| crystal | space group | case | theory | remark | result |
|---|---|---|---|---|---|
| amorphous HfO₂–Co₃Os interface | - | - | ML-r²SCAN | a learned potential made the glass | unrelaxed interfacial separation energy per unit area 2.17 J/m² |
| AsCa₄OP | No. 107 | - | ML-r²SCAN | - | estimated band-gap energy 1.67 eV |
| CuRu₄Sc₅(105) surface | No. 123 | - | ML-RPBE | - | DFT-RPBE adsorption energy E_ads of H -0.99 eV |
| RuAl(100)/MgB₇(010) interface | - | - | ML-r2SCAN+rVV10 | this method failed a lab check | work of separation (WoS) 4.43 J/m² |
| Cd₂O₈Zr₃ | No. 166 | O vacancy defect (v_O) | ML-DD-RSH-CAM | further charges may be stable | charge-state transition level (0/-) referenced to the VBM 5.30 eV |
| Ca₂SeSn | No. 166 | - | ML-r2SCAN+rVV10 | - | B_0 45.3 GPa |
| Ni₃B(001)/Ru(101̄0) interface | - | - | ML-r2SCAN+rVV10 | this method failed a lab check | work of separation (WoS) 5.21 J/m² |
| Zn2SeS | P-42c | (001) surface | ML-r2SCAN+rVV10 | - | γ_surf 0.74 J/m² |
| non-crystalline Hf₀.₄₄Zr₀.₃₄La₀.₁₅Al₀.₀₇O₀.₉₀₆N₀.₆₅₆ | - | - | ML-r²SCAN | a learned potential made the glass | ε_s 24.9 |
| Au₂F₈Zn | No. 14 | - | ML-HSE06 | - | estimated band-gap energy 3.98 eV |
| Ga₁₂Pt₇Sr₂(213̄1) surface | No. 174 | - | ML-r²SCAN | - | γ_surf 1.08 J/m² |
| RhScZn | No. 131 | - | ML-r²SCAN | - | unscreened plasma frequency 4.37 eV |
| amorphous Al₂O₃–crystalline PtTc interface | - | - | ML-r²SCAN | a learned potential made the glass | unrelaxed interfacial separation energy per unit area 1.74 J/m² |
| InKSe₂ | No. 166 | neutral Se vacancy defect (v_Se), in the selenium-rich limit | ML-r2SCAN+rVV10 | - | E_f 2.97 eV |
| amorphous Dy₀.₇Nd₀.₃O₁.₅ gate dielectric on WS₂ monolayer | - | - | ML-r2SCAN with hybrid band edges | a learned potential made the glass; this method failed a lab check; 4f levels left out | conduction band offset (Dy₀.₇Nd₀.₃O₁.₅ relative to WS₂) 3.05 eV |
| BaRa4Au2O8 | I4/mmm | interstitial O | ML-r2SCAN with HSE06 band edges | further charges may be stable | charge-state transition level (0/-) referenced to the VBM 1.22 eV |
| V2Rh5Ge | Cmmm | - | ML-r²SCAN | - | formation energy from the elements -0.45 eV/atom |
| PdS₂ monolayer in contact with MoSi₂(110) | - | - | ML-r2SCAN+rVV10 with HSE06 band edges | this method failed a lab check | electron Schottky barrier 0.67 eV |
| Al(111)/BaWO₄(101) | - | - | ML-r2SCAN+rVV10 with HSE06 band edges | - | electron Schottky barrier 1.71 eV |
| Ag₃CuMg₂Se₈Si₂ | No. 121 | Mg vacancy defect (v_Mg), under the most favorable growth conditions for the defect | ML-r2SCAN+rVV10 with HSE06 band edges | further charges may be stable | defect formation energy at mid-gap 0.40 eV |
| InSe monolayer in contact with Fe(110) | - | - | ML-r2SCAN+rVV10 | - | unrelaxed separation energy per unit area 2.31 J/m² |
| AcNbO₄ | No. 14 | - | ML-r2SCAN+U | - | rigidity modulus 51 GPa |
| Pa(110)/SrMg(110) interface | - | - | ML-r2SCAN+rVV10 | this method failed a lab check | work of separation (WoS) 1.58 J/m² |
| non-crystalline (Al₂O₃)₀.₂₈₂(ZrO₂)₀.₃₈₅(HfO₂)₀.₃₃₃ | - | - | ML-r2SCAN+rVV10 | a learned potential made the glass | density ρ 5.84 g/cm3 |